Machine-learning estimates, not calculations

compound	symmetry	system	theory	remark	result
α-Al2O3	R-3c	Ca in place of one Al atom next to an extra, interstitial N atom	estimated HSE06	shallow levels aren't counted	energy of the -1/-2 transition above the valence band top 4.28 eV
zinc-blende InP	F-43m	Y occupying one In site paired with Ga on the P sublattice at nearest-neighbour distance	ML-predicted HSE06	shallow levels aren't counted	(0/-1) level measured from the valence band maximum 0.87 eV
monoclinic HfO2	P21/c	one K atom in an interstitial position as a nearest neighbour of the H_i defect	surrogate HSE06	shallow levels aren't counted	energy of the +2/0 transition above the valence band top 3.74 eV
silicon	-	one O atom in an interstitial position paired with one Pd atom in place of a host Si atom at nearest-neighbour distance	ML-predicted HSE06	shallow levels aren't counted	ε(0/-1) above the valence band maximum 0.94 eV